Values estimated by a neural network for materials that may not exist

* BaHfWO6(001) (space group P212121), from the bulk band edges: ML-HSE ionization potential 7.3 eV
* MnAl2Te4(101) (space group I-42m), from the bulk band edges: ML-r²SCAN+rVV10 ionization potential 5.7 eV
* K4CuSi2O7(111) (space group P-1), from the bulk band edges: ML-r²SCAN ionization potential 3.8 eV
* HfZrVCrO8(100) (space group C2/c), from the bulk band edges: ML-r²SCAN+U ionization potential 6.9 eV